amorphous iron-cobalt-hafnium-boron (70 at.% Fe, 13 at.% Co, 11 at.% Hf and 6 at.% B) was studied in ML-r²SCAN (remark: a learned potential made the glass), where its material density equals 8.94 g cm⁻³.
amorphous Sr56Al30Y14 oxynitride with 20% N was studied in ML-r²SCAN+rVV10 (remark: a learned potential made the glass), where its material density equals 4.25 g cm⁻³.
melt-quenched amorphous arsenic-antimony-tellurium-selenium (14 at.% As, 24 at.% Sb, 39 at.% Te and 23 at.% Se) was studied in ML-r²SCAN+rVV10 (remark: a learned potential made the glass), where its material density equals 5.46 g cm⁻³.
amorphous Te59Ti32Zr6Si3 oxide was studied in ML-r²SCAN+rVV10 (remark: a learned potential made the glass), where its material density equals 4.95 g cm⁻³.
melt-quenched amorphous Ge/Si-doped Al2O3 (12 cation % Ge and 9 cation % Si) was studied in ML-r²SCAN+rVV10 (remark: a learned potential made the glass), where its material density equals 3.36 g cm⁻³.
Within ML-r²SCAN+rVV10, amorphous Sb50Ge37S13 (remark: a learned potential made the glass) is found to have a material density of 5.47 g cm⁻³.
amorphous Sb8Ti7S85 was studied in ML-r²SCAN+rVV10 (remark: a learned potential made the glass), where its material density equals 2.52 g cm⁻³.
melt-quenched amorphous germanium-tellurium-sulfur (26 at.% Ge, 59 at.% Te and 15 at.% S) was studied in ML-r²SCAN+rVV10 (remark: a learned potential made the glass), where its material density equals 4.95 g cm⁻³.
Within ML-r²SCAN+rVV10, melt-quenched amorphous Hf17.1La12.4Al7.4Zr1.9O47.7N13.4 (remark: a learned potential made the glass) is found to have a material density of 7.24 g cm⁻³.
melt-quenched amorphous B-Si-Ti-Ga-O (cation ratio B:Si:Ti:Ga = 65:18:10:7) was studied in ML-r²SCAN+rVV10 (remark: a learned potential made the glass), where its material density equals 2.27 g cm⁻³.
Within ML-r²SCAN+rVV10, amorphous Al66Si34 oxynitride with 11% N (remark: a learned potential made the glass) is found to have a material density of 2.91 g cm⁻³.
Within ML-r²SCAN+rVV10, melt-quenched amorphous La25Si15.3O43N16.7 (remark: a learned potential made the glass) is found to have a material density of 5.31 g cm⁻³.
amorphous Si58Sb33Al9 oxynitride with 22% N was studied in ML-r²SCAN+rVV10 (remark: a learned potential made the glass), where its material density equals 3.82 g cm⁻³.
melt-quenched amorphous Al-Ti-Hf-O (cation ratio Al:Ti:Hf = 71:16:13) was studied in ML-r²SCAN+rVV10 (remark: a learned potential made the glass), where its material density equals 4.39 g cm⁻³.
melt-quenched amorphous bismuth-selenium-sulfur (16 at.% Bi, 55 at.% Se and 29 at.% S) was studied in ML-r²SCAN+rVV10 (remark: a learned potential made the glass), where its material density equals 4.34 g cm⁻³.
Within ML-r²SCAN+rVV10, amorphous Al39Si31Hf21Zr9 oxynitride with 50% N (remark: a learned potential made the glass) is found to have a material density of 4.99 g cm⁻³.
amorphous Fe59Hf41 oxynitride with 40% N was studied in ML-r²SCAN+rVV10 (remark: a learned potential made the glass), where its material density equals 7.73 g cm⁻³.
Within ML-r²SCAN+rVV10, amorphous Ta74Mo26 oxide (remark: a learned potential made the glass) is found to have a material density of 6.66 g cm⁻³.
Within ML-r²SCAN+rVV10, melt-quenched amorphous Ta-Y-O (cation ratio Ta:Y = 66:34) (remark: a learned potential made the glass) is found to have a material density of 7.19 g cm⁻³.
Within ML-r²SCAN+rVV10, melt-quenched amorphous Te-Ge-Pb-O (cation ratio Te:Ge:Pb = 45:35:20) (remark: a learned potential made the glass) is found to have a material density of 5.75 g cm⁻³.
Within ML-r²SCAN+rVV10, amorphous Y54Ge40Te6 oxide (remark: a learned potential made the glass) is found to have a material density of 5.00 g cm⁻³.
melt-quenched amorphous (Al0.7B0.26La0.04)2O3 was studied in ML-r²SCAN+rVV10 (remark: a learned potential made the glass), where its material density equals 3.08 g cm⁻³.
Within ML-r²SCAN, amorphous tantalum-barium-molybdenum (45 at.% Ta, 32 at.% Ba and 23 at.% Mo) (remark: a learned potential made the glass) is found to have a material density of 8.18 g cm⁻³.
melt-quenched amorphous indium-germanium-selenium (5 at.% In, 62 at.% Ge and 33 at.% Se) was studied in ML-r²SCAN+rVV10 (remark: a learned potential made the glass), where its material density equals 5.07 g cm⁻³.
Within ML-r²SCAN+rVV10, amorphous Ti28Te72 (remark: a learned potential made the glass) is found to have a material density of 5.26 g cm⁻³.
Within ML-r²SCAN+rVV10, melt-quenched amorphous Hf-Al-La-O (cation ratio Hf:Al:La = 70:20:10) (remark: a learned potential made the glass) is found to have a material density of 8.15 g cm⁻³.
Within ML-r²SCAN, amorphous cobalt-tungsten-zirconium (70 at.% Co, 16 at.% W and 14 at.% Zr) (remark: a learned potential made the glass) is found to have a material density of 10.57 g cm⁻³.
melt-quenched amorphous Hf-Si-La-O (cation ratio Hf:Si:La = 56:38:6) was studied in ML-r²SCAN+rVV10 (remark: a learned potential made the glass), where its material density equals 6.42 g cm⁻³.
Within ML-r²SCAN+rVV10, melt-quenched amorphous Al-Zr-Ti-Hf-O (cation ratio Al:Zr:Ti:Hf = 65:17:14:4) (remark: a learned potential made the glass) is found to have a material density of 4.10 g cm⁻³.
Within ML-r²SCAN+rVV10, melt-quenched amorphous B14.7Al11.3Si9.7Zr6.3O31.9N26.1 (remark: a learned potential made the glass) is found to have a material density of 3.14 g cm⁻³.
Within ML-r²SCAN+rVV10, melt-quenched amorphous Bi-Zr-Nb-O (cation ratio Bi:Zr:Nb = 62:33:5) (remark: a learned potential made the glass) is found to have a material density of 7.36 g cm⁻³.
melt-quenched amorphous Zr-La-Ca-Na-O (cation ratio Zr:La:Ca:Na = 57:21:12:10) was studied in ML-r²SCAN+rVV10 (remark: a learned potential made the glass), where its material density equals 5.20 g cm⁻³.